Estimates from a network trained on simulations.

At the ML-HSE06 level, the zinc aluminum arsenide Zn3AlAs3 (No. 146) shows an estimated band gap of 0.9 eV.
According to ML-G0W0 with spin-orbit coupling, the strontium niobium oxide SrNb2O4 (No. 25) has an estimated band gap of 1.8 eV.
At the ML-HSE06 level, the tantalum niobium nickel iodide Ta2NbNi3I18 (No. 59) shows an estimated band gap of 1.1 eV.
According to ML-HSE06, K3Ta2TcO8F (Cmcm) has an estimated band gap of 2.3 eV.
According to ML-G0W0 with spin-orbit coupling, C7H12O2 (No. 4) has an estimated band gap of 8.5 eV.
At the ML-GW (G0W0 from HSE06) level, RbNa13LaTcSi4O20 (No. 1) shows an estimated band gap of 4.0 eV.
At the ML-GW (G0W0 from r²SCAN) level, the barium tungsten oxide Ba3WO6 (No. 225) shows an estimated band gap of 4.5 eV.
According to ML-GW (G0W0 from r²SCAN), CsO2S3 (No. 44) has an estimated band gap of 5.1 eV.
According to ML-HSEsol, MnSbO4 (No. 8) has an estimated band gap of 2.4 eV.
According to ML-HSE06, Ra(OH3)2(InH4)2 (No. 30) has an estimated band gap of 4.2 eV.
According to ML-HSE06, the gallium vanadium oxide Ga2V2O7 (No. 15) has an estimated band gap of 2.3 eV.
At the ML-GW (G0W0 from r²SCAN) level, C7H14N4O3 (No. 2) shows an estimated band gap of 7.0 eV.
At the ML-HSE06 level, SrAmMoI9 (P4/m) shows an estimated band gap of 0.1 eV.
At the ML-HSE06 level, Mg5Zr2Zn2Rh2N2O11 (Cmcm) shows an estimated band gap of 2.5 eV.
According to ML-HSE06, Mg3Be4Hg12Te5Se14 (Imm2) has an estimated band gap of 0.9 eV.
At the ML-HSE06 level, Ag3ReBr6Cl2 (No. 12) shows an estimated band gap of 0.0 eV.
According to ML-HSE06, TbBi2O4I (P4/mmm) (remark: 4f levels left out) has an estimated band gap of 2.1 eV.
At the ML-HSE06 level, the nickel aluminum chromium oxide NiAlCrO4 (No. 91) shows an estimated band gap of 4.8 eV.
According to ML-HSE06, the barium calcium scandium fluoride Ba2Ca7Sc2F24 (No. 156) has an estimated band gap of 8.6 eV.
At the ML-HSE06 level, Si2TiSe6 (No. 15) shows an estimated band gap of 1.4 eV.
According to ML-HSE06, the strontium calcium telluride Sr2CaTe3 (No. 164) has an estimated band gap of 2.3 eV.
At the ML-HSE06 level, Co3W(VO4)6 (No. 225) shows an estimated band gap of 1.9 eV.
According to ML-HSE06, C14H13NO3S (No. 2) has an estimated band gap of 3.9 eV.
At the ML-HSE06 level, the thallium sulfide Tl2S3 (No. 9) shows an estimated band gap of 1.5 eV.
At the ML-HSE06 level, the copper hafnium oxide CuHf2O5 (No. 12) shows an estimated band gap of 3.3 eV.
At the ML-HSE06 level, Ba18Ga4NiPt8O42 (No. 14) shows an estimated band gap of 1.6 eV.
According to ML-HSE06+D3, SeOF2 (No. 14) has an estimated band gap of 6.1 eV.
According to ML-HSE06, H21C29Br2N5O11 (No. 55) has an estimated band gap of 2.6 eV.
According to ML-HSE06, K2Sr4Hf5O14Cl2 (No. 42) has an estimated band gap of 5.4 eV.
At the ML-evGW0 level, InSbO3 (R-3) shows an estimated band gap of 4.8 eV.
At the ML-HSE06 level, the potassium thallium tantalum oxide K8Tl3Ta5O24 (No. 146) shows an estimated band gap of 3.0 eV.
According to ML-HSE06, Ca3(PO4)2 (No. 14) has an estimated band gap of 7.1 eV.